Approximate values from a learned model for known or invented materials:

Crystal & Space group & Theory & Total (electronic + ionic) dielectric constant \\
\hline
Cs2NiAs2 & Cmcm & ML-r²SCAN+rVV10 & 12 \\
TlSbS2 & C2/c & ML-r²SCAN and r²SCAN+rVV10 & 29 \\
AgScTe2 & I-42d & ML-HSE06+D3 & 9 \\
Hf5 O15 Ra4 Sr1 & R$\bar{3}$m & ML-r²SCANh & 40 \\
Al1 Ca1 O6 Sc1 Si1 & C2 & ML-DFT-r2SCAN & 10 \\
Ba4 O1 S3 & Pmm2 & ML-DFT-HSE06 & 18 \\
K2 Se3 Te1 & P2$_{1}$3 & ML-DFT-r2SCAN & 8 \\
K5Na5Ti5S6O9 & P-1 & ML-DFT-r2SCAN & 9 \\
Hg1 Rb2 Sn1 Te4 & I$\bar{4}$2m & ML-r²SCAN and r²SCAN+rVV10 & 11 \\
Cu2BeSnS4 & I-42m & ML-DFT-r2SCAN & 11 \\
LuOsO4 & P-1 & ML-r²SCAN+rVV10 & 25 \\
Ca3CdMnO6 & R-3c & ML-r²SCAN+U and HSE06 & 15 \\
Lu1 O4 P1 & P$\bar{1}$ & ML-r²SCAN and r²SCAN+rVV10 & 9 \\
F12 Na1 Rb2 Sc3 & R$\bar{3}$m & ML-DFT-r2SCAN & 8 \\
Al1 Cr1 S3 & Cmc2$_{1}$ & ML-r²SCAN and r²SCAN+rVV10 & 9 \\
I4 In1 Li1 Mn1 & P2$_{1}$/m & ML-r²SCAN+U and HSE06 & 12 \\
C5H22B11NSn & P-1 & ML-DFT-r2SCAN & 4.0 \\
As10 Mg1 S7 Se3 & R$\bar{3}$ & ML-r²SCAN and r²SCAN+rVV10 & 9 \\
Fe2 O5 Zr1 & C2/c & ML-r²SCAN+U, with HSE06's ε∞ & 31 \\
Ac2 O5 Ti1 & Pnma & ML-DFT-r2SCAN & 23 \\
Ag1 F6 Mn1 & Pnma & ML-r²SCAN+U and HSE06 & 6.2 \\
Ga2 O5 Pd1 & C2/c & ML-DFT-r2SCAN & 15 \\
Ca1 F8 Sn1 V2 & C2/m & ML-DFT-r2SCAN & 13 \\
Cd2Al2S5 & P21 & ML-r²SCANh & 8 \\
Fe1 O14 Ta4 V1 & P1 & ML-r²SCAN+U and HSE06 & 41 \\
Ga1 In1 Mg1 S4 & Imma & ML-DFT-r2SCAN & 12 \\
K2 O11 Ta4 & Cc & ML-DFT-r2SCAN & 53 \\
Cu1 Li1 Mg1 O4 Ti1 & P2$_{1}$/m & ML-r²SCAN+U & 24 \\
Cr1 O7 Pb1 S2 & P$\bar{1}$ & ML-PBEsol+U & 14 \\
Bi1 Li1 Lu2 O6 & P2$_{1}$/c & ML-DFT-HSE06 & 21 \\
Bi1 Ga2 N3 & Imm2 & ML-r²SCANh & 20 \\
C$_{6}$H$_{6}$ClNO$_{2}$S & Cc & ML-DFT-HSE06 & 3.8 \\